# Learned estimates of DFT results for real and hypothetical materials

crystal & space group & functional & remark & result \\
\hline
Cu$_2$PtO$_3$ & C222$_1$ & ML-DFT-HSE06 & - & calculated density 8.8 g/cm³ \\
In$_9$Al$_2$Sn & P4/mmm & ML-DFT-r2SCAN & - & cohesive energy E$_c$ including the spin-orbit interaction 2.4 eV atom⁻¹ \\
Ca$_7$Ta$_3$O$_2$ & I4/mmm & ML-DFT-r2SCAN & - & Poisson's ratio 0.24 \\
Zr$_2$Pd$_4$Co$_2$B & I4/mmm & ML-DFT-r2SCAN & - & interband imaginary permittivity ε″ at 3 eV 20 \\
Ta$_5$Ga & Pnna & ML-DFT-r2SCAN & - & total DOS at the Fermi energy 0.9 per eV per atom \\
Na2PbMnI6 & R3 & ML-r2SCAN+U+rVV10 & - & energy offset ΔE to the next same-spin valence band 0.05 eV \\
Ba$_2$ZrIn$_3$ & P6$_3$/mmc & ML-DFT-r2SCAN & - & optical reflectivity R at 450 nm 51 % \\
La$_2$WN$_4$ & I4/mmm & ML-DFT-r2SCAN & - & DOS at the Fermi level (SOC included) 0.08 per eV per atom \\
Sm$_2$Gd$_2$Cu$_2$TiO$_{10}$ & P2$_1$/c & ML-r2SCAN+U & 4f moments left out & maximum local magnetic moment 7 μ_B \\
BaIr$_2$SnSb & P4/nmm & ML-DFT-r2SCAN & - & elastic constant C$_{33}$ 160 GPa \\
Y9Al15SiGe2 & C2/m & ML-DFT-r2SCAN & - & E 129 GPa \\
Cr$_2$Mn$_3$Nb & P4/mmm & ML-DFT-r2SCAN & - & Im(ε) at 633 nm 17 \\